Estimated by a model fitted to DFT

VN (100) [Fm3̄m] on a NiSb (101̄1) [P6₃/mmc] substrate; ML-r2SCAN+rVV10; work of separation 2.2 J/m²
LaPt₂ (111) [Fd3̄m] on a BaO (100) [Fm3̄m] substrate; ML-r2SCAN+rVV10 (remark: this method failed a lab check: work of separation); work of separation 1 J/m²
Fd-3m HfMo2(100) on Cmce CoGe2(111); ML-r2SCAN+rVV10; work of separation 4.2 J/m²
SrNbO₃ (100) [Pnma] on a Pt (110) [Fm3̄m] substrate; ML-r2SCAN+rVV10; work of separation 4 J/m²
LaSF (001) [P4/nmm] on a SrSnO₃ (010) [Pnma] substrate; ML-r2SCAN+rVV10; work of separation 1.6 J/m²
I4/mcm Mo5Si3(110) on P4/mbm YB4(001); ML-r2SCAN+rVV10; work of separation 3.7 J/m²
Fd-3m LaNi2(110) on Im-3m Li(110); ML-r2SCAN+rVV10; work of separation 1.5 J/m²
MoO₂ (101̄) [P2₁/c] on a CuAlO₂ (112̄0) [P6₃/mmc] substrate; ML-r2SCAN+rVV10 (remark: this method failed a lab check: work of separation); work of separation 1.6 J/m²
MoSi₂ (001) [I4/mmm] on a Hf (0001) [P6₃/mmc] substrate; ML-r2SCAN+rVV10; work of separation 4.4 J/m²
Fm-3m LaBi(100) on I-43d Bi4Si3O12(100); ML-r2SCAN+rVV10 (remark: this method failed a lab check: work of separation); work of separation 1.6 J/m²
Rh (111) [Fm3̄m] on a Cr₃Si (100) [Pm3̄n] substrate; ML-r2SCAN+rVV10; work of separation 5.5 J/m²
CuS₂ (100) [Pa3̄] on a Co₂MnGa (110) [Fm3̄m] substrate; ML-r2SCAN+rVV10; work of separation 2.4 J/m²